# Values estimated by a neural network for possibly hypothetical materials (not calculations)

A (105)-oriented surface of VNb4C5 (No. 71) was studied in ML-RPBE, where its O adsorption energy (RPBE) equals 0.02 eV.